Surrogate-model predictions

Im-3m Mo(100) on R-3m KLaTe2(11-20); estimated r2SCAN+rVV10 (remark: this method failed a lab check: work of separation); work of separation 1.45 J/m²
RuAl(100) (Pm-3m)/YbHg(111) (Pm-3m) stack; estimated r2SCAN+rVV10; work of separation 3.1 J/m²
I4/mmm TiGa3(001) on P21212 Pd7Se4(100); estimated r2SCAN+rVV10; work of separation 2.67 J/m²
interface between La(111) and Sr-ended orthorhombic perovskite-type SrZrO3(010); estimated r2SCAN+rVV10 (remark: this method failed a lab check: a work of adhesion's change between two substrates); work of separation 1.3 J/m²
Si(111) (Fd-3m)/Cs2HgO2(101) (I4/mmm) stack; estimated r2SCAN+rVV10; work of separation 0.38 J/m²
Mo2N(001) (I41/amd)/PtS(101) (P42/mmc) stack; estimated r2SCAN+rVV10 (remark: this method failed a lab check: work of separation); work of separation 2.55 J/m²
Pd3Sn(100) (Pm-3m)/Pt(111) (Fm-3m) stack; estimated r2SCAN+rVV10; work of separation 3.62 J/m²
NaHoS2(10-11) (R-3m)/Bi2O2Te(112) (I4/mmm) stack; estimated r2SCAN+rVV10; work of separation 0.6 J/m²
interface between Ce(111) and molybdenum disilicide-type MoSi2(101); estimated r2SCAN+rVV10 (remark: this method has passed no lab check, and failed one on pairs that react); work of separation 3.28 J/m²
YB2(11-20) (P6/mmm)/Bi2In4S9(001) (P21/m) stack; estimated r2SCAN+rVV10 (remark: this method failed a lab check: work of separation); work of separation 2.48 J/m²
interface between Co(0001) and ruthenium diboride-type RuB2(110); estimated r2SCAN+rVV10 (remark: this method has passed no lab check, and failed one on pairs that react); work of separation 4.06 J/m²
LiGa(100) (Fd-3m)/CdZnTe2(112) (P-4m2) [zincblende (110)] stack; estimated r2SCAN+rVV10 (remark: this method failed a lab check: work of separation); work of separation 0.85 J/m²
Cu(111) (Fm-3m)/Cu2CdSiTe4(001) (I-42m) stack; estimated r2SCAN+rVV10 (remark: this method failed a lab check: work of separation); work of separation 1.16 J/m²
Co2MnSi(111) (Fm-3m)/Ti(0001) (P63/mmc) stack; estimated r2SCAN+rVV10; work of separation 5.17 J/m²
ZrGe2(001) (Cmcm)/LaGa2(10-12) (P6/mmm) stack; estimated r2SCAN+rVV10; work of separation 1.82 J/m²
Zr2Ni(101) (I4/mcm)/Na2PtO2(011) (Immm) stack; estimated r2SCAN+rVV10 (remark: this method failed a lab check: work of separation); work of separation 1.57 J/m²
CoGa(110) (Pm-3m)/CuInSe2(110) (I-42d) stack; estimated r2SCAN+rVV10 (remark: this method failed a lab check: work of separation); work of separation 1.28 J/m²
PrH2(110) (Fm-3m)/ThRh3(111) (Pm-3m) stack; estimated r2SCAN+rVV10; work of separation 2.45 J/m²
PbTiO3(100) (P4mm)/InS(100) (Pnnm) stack; estimated r2SCAN+rVV10; work of separation 0.6 J/m²
Cmcm CaAg(111) on Fm-3m Ir(111); estimated r2SCAN+rVV10; work of separation 3.12 J/m²
I4/mmm HfH2(101) on P213 ZrOS(100); estimated r2SCAN+rVV10 (remark: this method failed a lab check: work of separation); work of separation 1.92 J/m²
CuPd(110) on W2C(101) (ζ-Fe2N structure); estimated r2SCAN+rVV10 (remark: this method has passed no lab check, and failed one on pairs that react); work of separation 3.73 J/m²
Cr3C2(001) (Pnma)/ThP(100) (Fm-3m) stack; estimated r2SCAN+rVV10; work of separation 2.85 J/m²
HoRh(111) (Pm-3m)/YRh2(111) (Fd-3m) stack; estimated r2SCAN+rVV10; work of separation 3.5 J/m²